Properties predicted by machine learning for possibly hypothetical materials (not first-principles results)

## GaSn2Te4 in I-42d
ML-r2SCAN+rVV10 results
reflectivity at 450 nm: 43.0 %

## ordered UCuSi0.25Ge0.75 in No. 10
ML-r²SCAN results
reflectivity at 450 nm: 47.3 %

## Y4NiIr3 in Pmm2
ML-r²SCAN results
reflectivity at 450 nm: 56.3 %

## HfAgZr14 in Amm2
ML-r²SCAN results
reflectivity at 450 nm: 58.0 %

## Hf2V2C3 in R-3m
ML-r²SCAN results
reflectivity at 450 nm: 44.8 %

## Ga2AgSnPt10 in No. 6
ML-r²SCAN results
reflectivity at 450 nm: 57.9 %

## Tb12Re5C15 in P-62m
ML-r²SCAN results
reflectivity at 450 nm: 41.3 %

## Ta6Mo2Zn in No. 12
ML-r²SCAN results
reflectivity at 450 nm: 54.4 %

## V2Rh3Pt3 in P-6m2
ML-r²SCAN results
reflectivity at 450 nm: 70.4 %

## CuMo2RhPbS5 in No. 74
ML-r²SCAN results
reflectivity at 450 nm: 41.8 %

## Ag6TiVTe8 in F-43m
ML-r²SCAN results
reflectivity at 450 nm: 31.8 %

## ScCuAu4Zn2 in No. 166
ML-r²SCAN results
reflectivity at 450 nm: 54.7 %

## La2RuGaC in No. 123
ML-r²SCAN results
reflectivity at 450 nm: 53.4 %

## CuEu2AsCl3 in No. 187
ML-r2SCAN+rVV10 results
reflectivity at 450 nm: 23.6 %

## HfPd6Al5 in No. 71
ML-r²SCAN results
reflectivity at 450 nm: 45.1 %

## Sr2ZrVS6 in Fm-3m
ML-r²SCAN results
reflectivity at 450 nm: 31.2 %